Estimated by a model fitted to DFT

Pm-3n W(100) on I-43d Cu15Si4(100) was studied in surrogate r²SCAN+rVV10, where its work per unit area to separate the interface into two free surfaces equals 4.39 J m-2.

Within surrogate r²SCAN+rVV10, a LiPd(10-10)/hexagonal NbN(10-12) stack is found to have a work per unit area to separate the interface into two free surfaces of 3.3 J m-2.

Within surrogate r²SCAN+rVV10, a Ni3Sn4(20-1)/TlBiTe2(0001) stack (remark: this method failed a lab check: work of separation) is found to have a work per unit area to separate the interface into two free surfaces of 0.74 J m-2.

an InGaAs2(112) [zincblende (110)]/CuInSe2(110) stack was studied in surrogate r²SCAN+rVV10, where its work per unit area to separate the interface into two free surfaces equals 1.26 J m-2.

a NbSi2(0001)/ScPt3(111) stack was studied in surrogate r²SCAN+rVV10, where its work per unit area to separate the interface into two free surfaces equals 4.39 J m-2.

Within surrogate r²SCAN+rVV10, Sr(111) on LaAlO3(11−20) (rhombohedral perovskite structure) (remark: this method failed a lab check: a work of adhesion's change between two substrates) is found to have a reversible work per unit area to separate the interface into two free surfaces of 0.92 J m-2.

a Co2MnSi(110)/LaCuOS(102) stack was studied in surrogate r²SCAN+rVV10 (remark: this method failed a lab check: work of separation), where its work per unit area to separate the interface into two free surfaces equals 1.54 J m-2.

Within surrogate r²SCAN+rVV10, a NbSi2(0001)/LiAlSi(100) stack (remark: this method failed a lab check: work of separation) is found to have a work per unit area to separate the interface into two free surfaces of 2.45 J m-2.

Within surrogate r²SCAN+rVV10, a DyH2(110)/SrZrN2(10-14) stack (remark: this method failed a lab check: work of separation) is found to have a work per unit area to separate the interface into two free surfaces of 1.11 J m-2.

Within surrogate r²SCAN+rVV10, a Tm(0001)/LaSe(100) stack is found to have a work per unit area to separate the interface into two free surfaces of 1.54 J m-2.

Within surrogate r²SCAN+rVV10, a NbIr(110)/IrO2(101) stack is found to have a work per unit area to separate the interface into two free surfaces of 4.61 J m-2.

Within surrogate r²SCAN+rVV10, a Ca4Bi2O(001)/MgS(100) stack is found to have a work per unit area to separate the interface into two free surfaces of 0.45 J m-2.